Estimates for ideal, clean interfaces

formula & functional & remark & interface separation energy [J m-2] \\
\hline
P-3m1 PtTe2(0001) on Pnma NiSi(001) & ML-predicted r2SCAN+rVV10 & - & 1.08 \\
Pd$_2$Si(10$\bar{1}$0) grown on SnS$_2$(0001) & ML-predicted r2SCAN+rVV10 & this method failed a lab check: work of separation & 1 \\
IrAs$_3$(110) grown on GaF$_3$(10$\bar{1}$4) & ML-predicted r2SCAN+rVV10 & - & 0.79 \\
PdCoO$_2$(0001) grown on Na$_3$As(10$\bar{1}$0) & ML-predicted r2SCAN+rVV10 & this method failed a lab check: work of separation & 2.07 \\
Pm-3m TbHg(100) on Fm-3m CsH(110) & ML-predicted r2SCAN+rVV10 & this method failed a lab check: work of separation & 0.9 \\
AlGaN$_2$(100) [wurtzite (11-20)] grown on Y$_3$TaO$_7$(010) & ML-predicted r2SCAN+rVV10 & - & 1.62 \\
CoPt(001) grown on monoclinic BiVO$_4$(010) & ML-predicted r2SCAN+rVV10 & this method failed a lab check: work of separation & 1.67 \\
Ag$_2$SiS$_3$(10$\bar{1}$) grown on InGaO$_3$(0001) & ML-predicted r2SCAN+rVV10 & - & 0.78 \\
RuAl(111) grown on PdCoO$_2$(01$\bar{1}$5) & ML-predicted r2SCAN+rVV10 & - & 3.7 \\
Pm-3m YAg(110) on Pm-3m YMg(110) & ML-predicted r2SCAN+rVV10 & - & 1.9 \\
ZrSi(010) grown on KGa$_3$(112) & ML-predicted r2SCAN+rVV10 & this method failed a lab check: work of separation & 1.73 \\
Mg(0001) grown on AlWO$_4$(20$\bar{1}$) & ML-predicted r2SCAN+rVV10 & this method failed a lab check: work of separation & 1.81 \\
P63mc BeO(0001)A on F-43m CdTe(111)A & ML-predicted r2SCAN+rVV10 & - & 0.52 \\
P63/mmc Zr(0001) on I4/m Ti4O5(101) & ML-predicted r2SCAN+rVV10 & - & 3.28 \\
Fm-3m Cu(111) on P63/mmc Tl(10-10) & ML-predicted r2SCAN+rVV10 & - & 1.74 \\
hexagonal La(0001) grown on RbHoO$_2$(10$\bar{1}$1) & ML-predicted r2SCAN+rVV10 & this method failed a lab check: work of separation & 1.06 \\
ZrTe$_5$(010) grown on YB$_4$(100) & ML-predicted r2SCAN+rVV10 & - & 1.32 \\
Cmce Ga(111) on P6/mmm LaGa2(0001) & ML-predicted r2SCAN+rVV10 & - & 2.62 \\
ThNiSn(110) grown on ZrGeTe$_4$(010) & ML-predicted r2SCAN+rVV10 & - & 1.17 \\
P63/mmc MnBi(10-10) on I4/mmm In(101) & ML-predicted r2SCAN+rVV10 & - & 0.96 \\
Au(111) grown on WC(10$\bar{1}$0) & ML-predicted r2SCAN+rVV10 & - & 2.25 \\
Ti$_2$GaN(0001) grown on TaO$_2$(110) & ML-predicted r2SCAN+rVV10 & - & 3.66 \\
AuZn(110) grown on Ag$_2$O(100) & ML-predicted r2SCAN+rVV10 & this method failed a lab check: work of separation & 2.09 \\
Ti$_5$Te$_4$(100) grown on Zr$_5$Te$_6$(11$\bar{2}$0) & ML-predicted r2SCAN+rVV10 & - & 0.65 \\